{"formula": "CaGe48B6Se2", "sg": "Cmme", "xc": "ML-r2SCAN, quasi-harmonic to first order", "mean linear thermal expansion at 300 K by r2SCAN [10⁻⁶/K]": 6.6}
{"formula": "Zn7AgGe14Mo2O42", "sg": "P-1", "xc": "ML-r2SCAN, quasi-harmonic to first order", "mean linear thermal expansion at 300 K by r2SCAN [10⁻⁶/K]": 5.8}